{"compound": "SrPd₇Zn₂P₂", "space_group": "C2/m, monoclinic", "method": "ML-r2SCAN meta-GGA", "ε_2 at 2 eV excluding the intraband (Drude) term": 15.9}
{"compound": "Nb₂Fe₃Te₂Ir₄Pd", "space_group": "C2/m, monoclinic", "method": "ML-r2SCAN meta-GGA", "ε_2 at 2 eV excluding the intraband (Drude) term": 24.0}
{"compound": "CaY₁₂Mg₁₀Ru₆", "space_group": "R-3m, rhombohedral", "method": "ML-r2SCAN meta-GGA", "ε_2 at 2 eV excluding the intraband (Drude) term": 16.7}
{"compound": "Sn₁₄BiSb₇", "space_group": "I4₁, tetragonal", "method": "ML-r2SCAN+rVV10", "ε_2 at 2 eV excluding the intraband (Drude) term": 26.7}
{"compound": "LaRh", "space_group": "Cmcm, orthorhombic", "method": "ML-r2SCAN meta-GGA", "ε_2 at 2 eV excluding the intraband (Drude) term": 27.7}
{"compound": "FeNi6In", "space_group": "Fm-3m", "method": "ML-r2SCAN meta-GGA", "ε_2 at 2 eV excluding the intraband (Drude) term": 23.3}
{"compound": "YPd₆Zn₄", "space_group": "P-6m2, hexagonal", "method": "ML-r2SCAN meta-GGA", "ε_2 at 2 eV excluding the intraband (Drude) term": 17.3}
{"compound": "Mn₂WAl", "space_group": "Fm-3m, cubic", "method": "ML-r2SCAN meta-GGA", "ε_2 at 2 eV excluding the intraband (Drude) term": 19.1}